ML estimates for known or invented materials (not first-principles results)

Crystal; Space group; Theory; Mean sound speed [km s⁻¹]
GaInHf; P-62c, hexagonal; ML-r²SCAN; 2.5
ordered Zn0.5Mg0.5AgF4; P2/m, monoclinic; ML-r²SCAN; 2.2
Ce2Ni5C3; Pmna; ML-r²SCAN; 3.0
SnHgCu2TeS3; Cm, monoclinic; ML-r²SCAN; 2.2
ZrSiSn5Ge2O14; P21/m, monoclinic; ML-r²SCAN+rVV10; 2.8
Al4Ag3Cu; P4/mmm, tetragonal; ML-r²SCAN; 2.3
Y7Ir2Zr; Imma, orthorhombic; ML-r²SCAN; 2.4
N14H28CoNa2S20; P-1; ML-r²SCAN+U+rVV10; 2.3